Surrogate-model predictions

Task: estimate the estimated HSE06 result for the Cl-on-O substitution and the F interstitial side by side in cuprite Cu2O (remark: shallow levels aren't counted).
Answer: transition level above valence band (0/-2) 1.82 eV

Task: estimate the surrogate HSE06 result for a beryllium atom occupying a silicon site paired with a Re_Si substitution in alpha-quartz SiO2 (remark: shallow levels aren't counted).
Answer: E(-1/-2) − E_VBM 6.35 eV

Task: estimate the surrogate HSE06 result for one Nb atom in place of a host Ga atom with the Ga interstitial as its nearest neighbour in wurtzite GaN (remark: shallow levels aren't counted).
Answer: +5/+3 ionization level above the VBM 0.75 eV

Q: What does ML-predicted HSE06 give for Sn substituting for Al in the first coordination shell of a single Ni interstitial in α-Al2O3 (R-3c) (remark: shallow levels aren't counted)?
A: The -1/-2 charge-state transition energy above the VBM is 7.85 eV.

Q: What does estimated HSE06 give for a nearest-neighbor pair of substitutional Re on the Zr sublattice and Al on the Zr site in m-ZrO2 (remark: shallow levels aren't counted)?
A: The ε(+2/+1) referenced to the valence band edge is 2.43 eV.

Q: What does ML-HSE06 give for the In_Si-Mn_i pair in β-Si3N4 (remark: shallow levels aren't counted)?
A: The transition level above valence band (+1/0) is 2.4 eV.

Q: What does ML-predicted HSE06 give for a nearest-neighbor pair of a V_O vacancy and a Mn_Hf substitution in HfZrO4 (Pc) (an ordered alloy) (remark: shallow levels aren't counted)?
A: The transition level above valence band (+2/+1) is 1.39 eV.

Q: What does ML-estimated HSE06 give for a complex of In on the Ga sublattice and the Ga monovacancy at nearest-neighbour separation in zinc-blende GaP (remark: shallow levels aren't counted)?
A: The transition level above valence band (0/-1) is 0.52 eV.

Q: What does ML-estimated HSE06 give for Ga on Ge's site next to Sr on Ge's site in rutile GeO2 (P42/mnm) (remark: shallow levels aren't counted)?
A: The E(+1/0) − E_VBM is 0.49 eV.

Q: What does surrogate HSE06 give for substitutional Sb on the Zn site directly beside substitutional Hf on the Zn site in B4 ZnO (remark: shallow levels aren't counted)?
A: The +2/+1 charge-state transition energy above the VBM is 2.38 eV.

Task: estimate the ML-HSE06 result for the S monovacancy next to interstitial Ni in 2H-MoS2 (P63/mmc) (remark: shallow levels aren't counted).
Answer: ε(0/-1) − E_V 0.77 eV

Task: estimate the estimated HSE06 result for Co at an interstitial site adjacent to Ni at an interstitial site in diamond cubic Si (Fd-3m) (remark: shallow levels aren't counted).
Answer: transition level above valence band (+1/0) 1.02 eV

Task: estimate the ML-predicted HSE06 result for the Nb_Sn-Se_O pair in cassiterite (SnO2) (remark: shallow levels aren't counted).
Answer: ε(+3/+1) referenced to the valence band edge 0.76 eV

Task: estimate the ML-predicted HSE06 result for a complex of Ni in place of one C atom and a Ti_Si substitution in 3C-SiC (remark: shallow levels aren't counted).
Answer: transition level above valence band (+1/0) 1.19 eV

Task: estimate the ML-predicted HSE06 result for Hf on Ga's site next to interstitial Be in ZB GaAs (remark: shallow levels aren't counted).
Answer: E(+3/+1) − E_VBM 0.57 eV

Q: What does ML-predicted HSE06 give for P on the O site next to an In vacancy in InGaZnO4 (P2/m) (an ordered alloy) (remark: shallow levels aren't counted)?
A: The E(0/-2) − E_VBM is 2.67 eV.